- Sb2N4O5F8 (space group P1): ML-HSE06 predicted band gap 4.26 eV
- Br7 Se1 V3 (space group Cm, No. 8): ML-HSE06 predicted band gap 2.07 eV
- Co1 Fe1 Li3 S4 (space group P1, No. 1): ML-DD-r²SCANH with spin-orbit coupling predicted band gap 2.42 eV
- C₇H₁₁ClCuSe₂O (space group P1̄, No. 2): ML-HSE06 predicted band gap 2.81 eV